Rough figures, taken from calculations and perturbed at random

| Compound | Space group | System | Functional | Remark | Result |
|---|---|---|---|---|---|
| disilicon dinitride oxide (Si₂N₂O) | Cmc2₁, #36 | Cᵢ diffusion, orthorhombic, q=0 | approximate HSE | At the highest saddle the closed shell isn't the lowest electronic state | migration barrier (in all three dimensions) 3.95 eV |
| aluminum nitride (AlN) | P6₃mc, #186 | Inᵢ diffusion, wurtzite, q=+3 | approximate r²SCAN | r2SCAN's barrier changed by +0.38 eV from the smaller supercell to the larger, so it may not be converged in the cell's size; In r2SCAN a form with the displaced host atom further from the guest, or the host further rearranged, lies up to 0.3 eV below the lowest compact form | migration barrier (within the (0 0 1) plane) 2.42 eV |